# Learned estimates of DFT results for known or invented materials (not calculations)

## amorphous SiO2/HfO2 gate stack with 75% B–25% Sb oxide dipole layer
ML-r2SCAN results
remark: a learned potential made the glass; this method failed a lab check; the HfO2 is largely crystalline
ΔVt: -0.377 V

## amorphous SiO2/HfO2 gate stack with 75% Sr–25% Sn oxide dipole layer
ML-r2SCAN results
remark: a learned potential made the glass; this method failed a lab check; the HfO2 is largely crystalline
ΔVt: -0.914 V